Estimated by a model fitted to DFT

surrogate r²SCAN+rVV10 predicts that Fd-3m ScNi2(100) on Fm-3m Rh(110) has a work of separation of 4.76 J/m².
surrogate r²SCAN+rVV10 predicts that a hexagonal Ta5N6(0001)/trigonal V6C5(0001) junction has a work of separation of 3.45 J/m².
surrogate r²SCAN+rVV10 predicts that an AlB2-type YSi2(10-11)/cubic Cs2GeF6(111) junction (remark: this method failed a lab check: work of separation) has a work of separation of 0.26 J/m².
surrogate r²SCAN+rVV10 gives a tetragonal CuAl2(110)/tetragonal ZrSiSe(001) junction a work of separation of 0.64 J/m².
surrogate r²SCAN+rVV10 gives C2/m Nb2Se(001) on P4/mmm TiAl(101) a work of separation of 1.86 J/m².
surrogate r²SCAN+rVV10 gives Fm-3m LuS(100) on Fm-3m Ir(100) a work of separation of 3.91 J/m².
surrogate r²SCAN+rVV10 gives Fm-3m ZrO2(110) on Cmc21 BaMgF4(010) a work of separation of 0.91 J/m².
surrogate r²SCAN+rVV10 predicts that a trigonal Ni2In3(01-11)/rock-salt MgO(100) junction (remark: this method failed a lab check: work of separation) has a work of separation of 0.67 J/m².
surrogate r²SCAN+rVV10 predicts that P63/mmc Tl(0001) on P63mc CdS(10-10) (remark: this method failed a lab check: work of separation) has a work of separation of 0.54 J/m².
surrogate r²SCAN+rVV10 predicts that a cubic LiZn(100)/antifluorite Ir2P(110) junction has a work of separation of 2.96 J/m².
surrogate r²SCAN+rVV10 gives a 2H-AgAlO2(10-10)/tetragonal Ba2CaWO6(001) junction a work of separation of 0.68 J/m².
surrogate r²SCAN+rVV10 gives a cubic NaCl(100)/tetragonal AlInAs2(001) [zincblende (100)] junction a work of separation of 0.26 J/m².
surrogate r²SCAN+rVV10 predicts that a rock-salt InTe(110)/chalcopyrite CuAlTe2(001) junction (remark: this method failed a lab check: work of separation) has a work of separation of 0.44 J/m².
surrogate r²SCAN+rVV10 predicts that a tetragonal Ba2Nb5O9(001)/monoclinic ZrTe3(001) junction has a work of separation of 1.19 J/m².
surrogate r²SCAN+rVV10 gives a bcc V(110)/trigonal TiTe2(0001) junction a work of separation of 2.03 J/m².
surrogate r²SCAN+rVV10 gives a rhombohedral Bi4Se3(0001)/cubic ScAl3(111) junction a work of separation of 0.81 J/m².
surrogate r²SCAN+rVV10 predicts that a tetragonal FePt(001)/tetragonal LaOCl(001) junction (remark: this method failed a lab check: work of separation) has a work of separation of 0.75 J/m².
surrogate r²SCAN+rVV10 gives Pd(001) bonded to SiO2(101) (α-cristobalite type) (remark: this method failed a lab check: a work of adhesion's change between two substrates) a work of separation of 0.37 J/m².
surrogate r²SCAN+rVV10 predicts that Sr(111) on SiO2(101) (α-cristobalite structure) (remark: this method failed a lab check: a work of adhesion's change between two substrates) has a work of separation of 0.33 J/m².
surrogate r²SCAN+rVV10 gives an orthorhombic Bi2GeO5(100)/tetragonal Cu2ZnGeSe4(001) junction a work of separation of 0.61 J/m².
surrogate r²SCAN+rVV10 predicts that a fcc Cu(110)/cubic GeTe(110) junction (remark: this method failed a lab check: work of separation) has a work of separation of 1.81 J/m².
surrogate r²SCAN+rVV10 gives a C15 YPt2(110)/cubic Rb2S(110) junction (remark: this method failed a lab check: work of separation) a work of separation of 1.09 J/m².
surrogate r²SCAN+rVV10 predicts that a hcp Os(0001)/rhombohedral Sr3P2O8(01-12) junction (remark: this method failed a lab check: work of separation) has a work of separation of 0.93 J/m².
surrogate r²SCAN+rVV10 predicts that Pm-3m VIr3(110) on Pm-3m Cu3Au(100) has a work of separation of 4.08 J/m².
surrogate r²SCAN+rVV10 gives a rock-salt PaN(100)/pyrochlore Bi2Ir2O7(100) junction a work of separation of 4.37 J/m².
surrogate r²SCAN+rVV10 gives an orthorhombic Ca3SiO(001)/zinc-blende BeTe(110) junction a work of separation of 1.1 J/m².
surrogate r²SCAN+rVV10 predicts that I41md TaP(101) on P63/mmc TiSe(10-10) has a work of separation of 1.77 J/m².
surrogate r²SCAN+rVV10 predicts that Cd(0001) bonded to Si-terminated A15-structured Mo3Si(110) (remark: this method has passed no lab check, and failed one on pairs that react) has a work of separation of 1.44 J/m².
surrogate r²SCAN+rVV10 predicts that I41/amd Mo2N(101) on I-43m Ca4Al6O13(100) (remark: this method failed a lab check: work of separation) has a work of separation of 1.17 J/m².
surrogate r²SCAN+rVV10 predicts that F-43m InAs(110) on Fm-3m Rb2Te(110) has a work of separation of 0.43 J/m².
surrogate r²SCAN+rVV10 predicts that P-3m1 MgAl2C2(0001) on Fm-3m PbS(100) has a work of separation of 0.83 J/m².
surrogate r²SCAN+rVV10 gives a rhombohedral RbLaSe2(0001)/4H-CdBr2(0001) junction a work of separation of 0.13 J/m².